ML-r2SCAN+rVV10 with HSE06 band edges predicts that Pm-3m TbMg(111) on P4/nmm BaZrN2(001) (remark: this method failed a lab check; 4f levels left out) has a φBn of -0.09 eV. ML-r2SCAN+rVV10 with HSE06 band edges predicts that AlN(10-10) (P63mc) with a ScPt(110) (Pm-3m) overlayer (remark: this method failed a lab check) has a φBn of 2.70 eV. ML-r2SCAN+rVV10 with HSE06 band edges gives InGaAs2(100) (P-4m2) [zincblende (110)] with a CoSn(0001) (P6/mmm) overlayer (remark: this method failed a lab check) a φBn of -0.08 eV. ML-r2SCAN+rVV10 with HSE06 band edges gives Fm-3m CoSi2(110) on R-3m KErTe2(10-14) (remark: this method failed a lab check; 4f levels left out) a φBn of 0.96 eV. ML-r2SCAN+rVV10 with HSE06 band edges predicts that Li3Sb(111) (Fm-3m) with a Tb(0001) (P63/mmc) overlayer (remark: this method failed a lab check; 4f levels left out) has a φBn of 0.16 eV. ML-r2SCAN+rVV10 with HSE06 band edges gives CaMg2N2(0001) (P-3m1) with a Zr(0001) (P63/mmc) overlayer (remark: this method failed a lab check) a φBn of 1.57 eV. ML-r2SCAN+rVV10 with HSE06 band edges predicts that GdNbO4(22-1) (C2/c) with a Fe3C(110) (Pnma) overlayer, coincidence cell 3 (remark: this method failed a lab check; 4f levels left out) has a φBn of 1.38 eV. ML-r2SCAN+rVV10 with HSE06 band edges gives AlInN2(010) (Pmc21) [wurtzite (10-10)] with a MgAu(111) (Pm-3m) overlayer (remark: this method failed a lab check) a φBn of 0.84 eV. ML-r2SCAN+rVV10 with HSE06 band edges gives P6/mmm ZrB2(10-11) on Fd-3m Ge(111) (remark: this method failed a lab check) a φBn of 0.63 eV. ML-r2SCAN+rVV10 with HSE06 band edges predicts that MgO(100) (Fm-3m) with a Pd(111) (Fm-3m) overlayer, coincidence cell 2 (remark: this method failed a lab check) has a φBn of 4.12 eV. ML-r2SCAN+rVV10 with HSE06 band edges gives Zn2SiO4(12-3-1) (R-3) with a SrAg5(0001) (P6/mmm) overlayer, coincidence cell 2 (remark: this method failed a lab check) a φBn of 1.31 eV. ML-r2SCAN+rVV10 with HSE06 band edges predicts that ThCu2P2(0001) (P-3m1) with a Pt(111) (Fm-3m) overlayer (remark: this method failed a lab check) has a φBn of -0.01 eV. ML-r2SCAN+rVV10 with HSE06 band edges gives Fddd TiSi2(111) on F-43m CdTe(100) (remark: this method failed a lab check) a φBn of 0.54 eV. ML-r2SCAN+rVV10 with HSE06 band edges gives BAs(110) (F-43m) with an YNi2(100) (Fd-3m) overlayer (remark: this method failed a lab check) a φBn of 1.34 eV. ML-r2SCAN+rVV10 with HSE06 band edges predicts that MgO2H2(0001) (P-3m1) with an IrO2(101) (P42/mnm) overlayer (remark: this method failed a lab check) has a φBn of 4.27 eV. ML-r2SCAN+rVV10 with HSE06 band edges predicts that YInO3(11-20) (P63cm) with an Ir(111) (Fm-3m) overlayer (remark: this method failed a lab check) has a φBn of 0.82 eV. ML-r2SCAN+rVV10 with HSE06 band edges predicts that BaF2(110) (Fm-3m) with a La2BiO2(101) (I4/mmm) overlayer, coincidence cell 2 (remark: this method failed a lab check) has a φBn of 1.94 eV. ML-r2SCAN+rVV10 with HSE06 band edges gives BiGaO3(001) (Pcca) with an AuZn(110) (Pm-3m) overlayer (remark: this method failed a lab check) a φBn of 0.56 eV. ML-r2SCAN+rVV10 with HSE06 band edges predicts that SnO2(110) (P42/mnm) with a ScAs(100) (Fm-3m) overlayer (remark: this method failed a lab check) has a φBn of -0.35 eV. ML-r2SCAN+rVV10 with HSE06 band edges gives LaCuOS(102) (P4/nmm) with an YbHg(100) (Pm-3m) overlayer (remark: this method failed a lab check) a φBn of 0.86 eV. ML-r2SCAN+rVV10 with HSE06 band edges predicts that HfS2(0001) (P-3m1) with an Al(100) (Fm-3m) overlayer (remark: this method failed a lab check) has a φBn of 0.21 eV. ML-r2SCAN+rVV10 with HSE06 band edges gives Fddd TiGe2(001) on Pmc21 AlInN2(100) [wurtzite (11-20)], fit 2 (remark: this method failed a lab check) a φBn of 0.50 eV. ML-r2SCAN+rVV10 with HSE06 band edges predicts that AlSb(100) (F-43m) with an YP(100) (Fm-3m) overlayer (remark: this method failed a lab check) has a φBn of 1.44 eV. ML-r2SCAN+rVV10 with HSE06 band edges gives CsCl(110) (Pm-3m) with a HfN(100) (Fm-3m) overlayer (remark: this method failed a lab check) a φBn of 0.82 eV.